KCo2TeBr8 (#148) / ML-r2SCAN+U+rVV10 / m_e* 9.3 mₑ
Ge15H14O7 (#4) / ML-r2SCAN+rVV10 / m_e* 1.32 mₑ
Sr5Zn3Cd2I12Cl8 (Cc) / ML-r2SCAN+U+rVV10 / m_e* 0.47 mₑ
HgSnF4 (P21/c) / ML-r²SCAN / m_e* 0.63 mₑ
Mg25Al2O28 (#166) / ML-HSE06 with spin-orbit coupling where it matters, over all directions / m_e* 0.39 mₑ
Ba3Bi2O (#55) / ML-r2SCAN+rVV10 / m_e* 0.55 mₑ
Mg2AlGaO7 (#15) / ML-r2SCAN+U / m_e* 1.27 mₑ
Bi2Sn2Te2S3 (#164) / ML-r2SCAN+rVV10 / m_e* 0.209 mₑ
AgBO2 (#9) / ML-r²SCAN / m_e* 0.82 mₑ
LaSc2N3 (Immm) / ML-r²SCAN / m_e* 0.33 mₑ
AgZnScF6 (#163) / ML-r²SCAN / m_e* 0.60 mₑ
Co3Fe7SbO16 (#41) / ML-r2SCAN+U / m_e* 5.5 mₑ
LiBeAlSi3As6 (#4) / ML-HSE06 with spin-orbit coupling where it matters, over all directions / m_e* 0.41 mₑ
Li2CuScN2 (#166) / ML-r²SCAN / m_e* 0.62 mₑ
RbSH (#11) / ML-r2SCAN+rVV10 / m_e* 0.43 mₑ
Cu3AlGeS5 (#1) / ML-r²SCAN / m_e* 0.30 mₑ
SrO2 (#148) / ML-r²SCAN / m_e* 1.36 mₑ
LuCu3S3 (#148) / ML-r²SCAN / m_e* 0.70 mₑ
Cu2ZrTeO2 (#15) / ML-r²SCAN / m_e* 0.90 mₑ
TlGaI4 (#14) / ML-r2SCAN+rVV10 / m_e* 1.28 mₑ
Bi2Br3F3 (#12) / ML-r²SCAN / m_e* 0.63 mₑ
Mg2NbMoO6 (#12) / ML-r2SCAN+U / m_e* 1.46 mₑ
Na4La2MgI10Cl2 (#6) / ML-r2SCAN+rVV10 / m_e* 13.6 mₑ
Fr2AgAs (#63) / ML-r2SCAN+rVV10 / m_e* 0.28 mₑ
AgK3ZnSb2 (#194) / ML-r2SCAN+rVV10 / m_e* 0.36 mₑ
CaBeS2 (#4) / ML-r2SCAN+rVV10 / m_e* 0.80 mₑ
ordered Sr0.25Ca0.75Mn2O4 (#11) / ML-r2SCAN+U / m_e* 3.8 mₑ
ZnB8H16PdC4O12 (#2) / ML-r2SCAN+rVV10 / m_e* 16.0 mₑ
Ca4PtO6 (#167) / ML-r²SCAN / m_e* 3.2 mₑ
Fr2NaGdCl6 (#225) / ML-r2SCAN+rVV10 / m_e* 20.2 mₑ
K6Pu3Pb3Br8Cl16 (P-1) / ML-r2SCAN+rVV10 / m_e* 27.4 mₑ
RbGa(SeO4)2 (#147) / ML-r²SCAN / m_e* 0.56 mₑ